* a-Te<sub>61</sub>Ga<sub>36</sub>As<sub>3</sub>: ML-r2SCAN with HSE06's shift (remark: a learned potential made the glass; this method failed a lab check) estimated E<sub>Tauc</sub> 0.91 eV
* a-Ta<sub>2</sub>O<sub>5</sub>-SrO-HfO<sub>2</sub>-BaO (21.5 mol% SrO, 6.6 mol% HfO<sub>2</sub> and 6.6 mol% BaO, balance Ta<sub>2</sub>O<sub>5</sub>): ML-r2SCAN+rVV10 (remark: a learned potential made the glass) Young's modulus of elasticity 84 GPa
* Ag2HgGeO2S2 (No. 7): ML-DD-RSH-CAM with spin-orbit coupling estimated bandgap 1.82 eV
* a-TiO<sub>1.15</sub>N<sub>0.57</sub>: ML-r2SCAN+rVV10 (remark: a learned potential made the glass) formation energy per atom (E<sub>form</sub>) -2.58 eV atom⁻¹
* Co<sub>4</sub>RhS<sub>8</sub>Sb<sub>8</sub>Zn<sub>3</sub>(10-11) (R3m): ML-RPBE adsorption energy of atomic hydrogen at the GGA-RPBE level -0.13 eV
* AlH<sub>4</sub>NNa<sub>4</sub> (P3m1): ML-r2SCAN+rVV10 ΔH<sub>f</sub> -0.36 eV atom⁻¹
* Ba25V3Cu6Si9W2 (P4/ncc): ML-HSE06 estimated bandgap 0.00 eV
* leiteite (zinc metaarsenite), Bi<sub>Zn</sub> defect, optimal growth conditions for forming the defect: ML-r2SCAN+rVV10 with HSE06 band edges (remark: further charges may be stable) ΔH<sub>f</sub> (E<sub>F</sub> = E<sub>VBM</sub> + E<sub>g</sub>/2) 1.39 eV
* SrPd<sub>5</sub> (11-21) (P6/mmm)/InSiTe<sub>3</sub> (0001) (P-31m) stack: ML-r2SCAN+rVV10 with HSE06 band edges (remark: this method failed a lab check) n-SBH 0.17 eV
* In0.5Ga0.5Sb/In0.75Al0.25As on GaSb(001): ML-HSE06+SOC (remark: this method failed a lab check) valence band offset ΔE<sub>v</sub> (positive if lower in In<sub>0.75</sub>Al<sub>0.25</sub>As) 0.79 eV
* Ce<sub>3</sub>NaS<sub>6</sub> (Cmc2<sub>1</sub>), S<sub>Na</sub> defect, optimal growth conditions for forming the defect: ML-r2SCAN with HSE06 band edges (remark: further charges may be stable) ΔH<sub>f</sub> (E<sub>F</sub> = E<sub>VBM</sub> + E<sub>g</sub>/2) 0.91 eV
* ErSb (100) (Fm-3m)/ZrC (100) (Fm-3m): ML-r2SCAN+rVV10 (remark: this method failed a lab check) separation work 1.22 J/m^2
* Bi on CdSe(0001): ML-r2SCAN interfacial energy γ 0.41 J/m^2
* Ti<sub>2</sub>C (100) (Fd-3m)/AgInTe<sub>2</sub> (110) (I-42d) stack, fit 2: ML-r2SCAN+rVV10 with HSE06 band edges (remark: this method failed a lab check) n-SBH -0.04 eV
* Cu (100)–monolayer WS<sub>2</sub> interface: ML-r2SCAN+rVV10 rigid work of separation 0.95 J/m^2
* Sb3NbV4O20 (Pm): ML-r2SCAN effective mass of a hole (m*<sub>h</sub>) 4.4 m0
* a-B<sub>0.4</sub>La<sub>0.35</sub>Mg<sub>0.25</sub>O<sub>0.17</sub>N<sub>0.81</sub>: ML-r2SCAN with HSE06's shift (remark: a learned potential made the glass; this method failed a lab check) estimated E<sub>Tauc</sub> 3.29 eV
* K2TiSeO6 (R3): ML-HSE06 ΔH<sub>f</sub> -1.76 eV atom⁻¹
* CeGdPa2O2Mo2 (P4mm): ML-HSE06 estimated bandgap 0.00 eV
* NbFeB (P-62m), Fe and B on each other's sites, charge: 0: ML-r2SCAN E<sub>f</sub> (close antisite pair) 2.61 eV
* CoIr<sub>10</sub>PW<sub>4</sub> (Amm2): ML-r2SCAN K<sub>0</sub> 342 GPa
* RhZnZr<sub>6</sub>(10-11) (R-3): ML-r2SCAN meta-GGA (r2SCAN) adsorption energy for *F -2.88 eV
* a-CaO-Ga<sub>2</sub>O<sub>3</sub>-MgO (26.6 mol% Ga<sub>2</sub>O<sub>3</sub> and 19 mol% MgO, balance CaO): ML-r2SCAN+rVV10 (remark: a learned potential made the glass) formation energy per atom (E<sub>form</sub>) -2.61 eV atom⁻¹
* amorphous Si41Al23Ba19W17 oxide: ML-r2SCAN (remark: a learned potential made the glass) DC dielectric constant 7.31
* Cd<sub>2</sub>Fe<sub>4</sub>O (C2/m): ML-r2SCAN estimated bandgap 0.00 eV
* AgZn2CoO4 (Pmn21), (010) surface: ML-r2SCAN+rVV10 VBM depth below vacuum 5.50 eV
* VN (100) (Fm-3m)/Th<sub>3</sub>N<sub>4</sub> (0001) (R-3m) stack: ML-r2SCAN+rVV10 with HSE06 band edges (remark: this method failed a lab check) n-SBH 0.80 eV
* NaRbSe (P21/m): ML-HSE06 estimated bandgap 2.90 eV
* amorphous In38Te37Se25: ML-r2SCAN+rVV10 (remark: a learned potential made the glass) formation energy per atom (E<sub>form</sub>) -0.37 eV atom⁻¹
* TiNiSi-type CoGeMn, Co and Mn on each other's sites, charge: 0: ML-r2SCAN E<sub>f</sub> (close antisite pair) 1.36 eV
* B<sub>2</sub>H<sub>2</sub>In<sub>2</sub>Na<sub>2</sub>O<sub>18</sub>P<sub>4</sub> (P-1): ML-r2SCAN effective mass of a hole (m*<sub>h</sub>) 7.1 m0
* monolayer InSe on CoSi2(111): ML-r2SCAN+rVV10 rigid work of separation 0.32 J/m^2